Throughout this document, values are a machine-learned model's estimates of what the named functional would produce, not calculations or measurements. Some random noise has been added.

Property: pair stabilization energy (energy saved by combining two neutral defects into a neutral complex); system: one N atom in place of a host As atom as a nearest neighbour of interstitial Cu in AlAs; surrogate HSE06 value: 0.48 eV.
In this work, the pair binding energy (energy of the isolated neutral defects minus that of the neutral pair) for a complex of Cr at an interstitial site and one Li atom in an interstitial position at nearest-neighbour separation in zinc-blende InP at the surrogate HSE06 level is 1.2 eV.
The value we adopt for the surrogate HSE06 pair binding strength (energy by which the neutral pair lies below its separate neutral constituents) of a complex of a vacancy on the O sublattice and Pd substituting for Hf at nearest-neighbour separation in hafnon, HfSiO4 is 5.26 eV.
For an interface holding B at a dose of 4.5e14 cm^-2 between CuPd(110) and HfO2(101) (tetragonal zirconia structure) (remark: this method failed a lab check: a work of adhesion's change between two substrates), the surrogate r2SCAN+rVV10 film-substrate work of separation (including relaxation, with the impurity remaining on the surface where it is more stable) is 1.3 J/m2.
For a single F interstitial and an extra Ta atom between lattice sites in adjacent positions in the SiC (F-43m) lattice, the complex binding energy (sum of the two neutral formation energies minus that of the neutral pair) expected from surrogate HSE06 is 2.5 eV.
Within surrogate HSE06, the neutral-pair binding energy for interstitial N and Li on a host lattice site in adjacent positions in the Ge lattice comes to about 2.0 eV.
The surrogate HSE06 functional places the association energy (energy released on pairing, with all species neutral) for one C atom adsorbed on the sheet adjacent to a single Fe adatom in monolayer WSe2 at 1.7 eV.
